# Surrogate-model predictions

Crystal, Method, n-SBH [eV]
film of Cu3Au(111) on SrO-terminated SrTiO3(001) (cubic perovskite type), ML-r2SCAN+rVV10 with HSE06 band edges, 1.3
film of Rh(001) on BaO(110) (rock salt type), ML-r2SCAN+rVV10 with HSE06 band edges, 1.0